The ML-estimated band gap E_g of Sc4SiO4 is roughly 0.58 electron-volts.
<!-- CaCeO3 ML-estimated band gap: 3.22 electronvolts -->
IrOSi has an ML-estimated fundamental band gap of 2.0 eV.
Does anyone have the ML-estimated bandgap of Cs₂SnI₀.₈₁Br₅.₁₉ handy?
It's 2.3 electronvolts.
Near room temperature, the ML-estimated band gap of Dy₂VFe₀.₈₅Al₀.₁₅O₆ is 1.8 electronvolts.
Hint: BeInAsTe0.92S0.08 has an ML-estimated band gap of 1.18 eV.
For Ga₂SnPbSe₆, the room-temperature ML-estimated band gap E_g is 1.64 eV.
Meanwhile, the ML-estimated band gap of In₀.₆₃Ga₀.₃₇As is 0.74 eV.
PdSeTe₀.₂S₀.₈ / ML-estimated band gap / 0.19 eV
For the model, Cs₃TbI₅.₇Br₀.₃ gets an ML-estimated band gap energy of 3.84 eV.